Within ML-r2SCAN+rVV10 with HSE06 band edges, cubic C(100) on top of SiS₂(010) is found to have a VBO (C − SiS₂) of 0.52 eV. Within ML-r²SCAN, monoclinic TaFe₂Sb₃O₁₃ (P2₁/c) is found to have a conduction-band effective mass of 4.0 mₑ. Within ML-r²SCAN, orthorhombic Ca₄Pd₃Ag (Pmm2) is found to have a compression modulus of 49.5 GPa. Within ML-HSE, C_{P} in monoclinic MnP₄ (P2₁/c) (remark: further charges may be stable) is found to have a charge-state transition level (1+/0) referenced to the VBM of 0.31 eV.